compound	functional	barrier height for holes going from the film to the substrate [eV]
I4/mcm SrS2(001) on I-42m Cu2CdSnTe4(101)	ML-r2SCAN+rVV10 with HSE06 band edges	-0.48
cubic GaP(100)/cubic MgAl₂O₄(110) stack	ML-r2SCAN+rVV10 with HSE06 band edges	3.52
cubic KTaO₃(100)/orthorhombic Bi₂S₃(100) stack	ML-r2SCAN+rVV10 with HSE06 band edges	-1.01
cubic InSb(110)/tetragonal CuBSe₂(110) stack	ML-r2SCAN+rVV10 with HSE06 band edges	0.70
P4mm PbTiO3(210) on I-4 Cu2ZnSnS4(100)	ML-r2SCAN+rVV10 with HSE06 band edges	-0.64
CdSb-type ZnAs(001)/hexagonal BeO(101̄0) stack	ML-r2SCAN+rVV10 with HSE06 band edges	4.06
orthorhombic Pb₃O₄(100)/cubic In₂O₃(110) stack	ML-r2SCAN+rVV10 with HSE06 band edges	1.01
hexagonal WSe₂(0001)/wurtzite-derived Mg₂PN₃(100) stack	ML-r2SCAN+rVV10 with HSE06 band edges	-0.22